Learned estimates of DFT results for real and hypothetical materials.

CaNb$_2$Au$_3$ in I4/mmm, #139 | ML-r2SCAN | predicted electronic band gap: 0.00 eV
Tl$_4$Bi$_3$SbS$_4$ in Cm, #8 | ML-r2SCAN+rVV10 | predicted electronic band gap: 0.37 eV
Co$_3$Zn$_3$Ga$_4$ in Im$\bar{3}$m, #229 | ML-r2SCAN | predicted electronic band gap: 0.00 eV
ScRh$_5$Al in P4/mmm, #123 | ML-r2SCAN | predicted electronic band gap: 0.00 eV
BaSrAs$_4$O$_{12}$ in R3m, #160 | ML-r2SCAN | predicted electronic band gap: 3.36 eV
Ti$_3$Zr in Pm$\bar{3}$m, #221 | ML-r2SCAN | predicted electronic band gap: 0.00 eV
CuCo$_5$ in C2/m, #12 | ML-r2SCAN | predicted electronic band gap: 0.00 eV
CsRu$_4$Si$_3$ in P4/mmm, #123 | ML-r2SCAN+rVV10 | predicted electronic band gap: 0.00 eV